# Neural-network predictions for materials that may not exist (not calculations)

Within ML-HSE06, SrGaF6 (Fm-3m) is found to have a predicted Eg of 0.00 eV. Within ML-HSE06, BiScSiSe5 (P21/c) is found to have a predicted Eg of 2.04 eV.